ML-hybrid DFT (HSE06) predicts that MgFe(CO$_3$)$_2$ (100) [P$\bar{1}$] (from the bulk band edges) has an E$_{vac}$ − E$_{VBM}$ of 6.5 eV.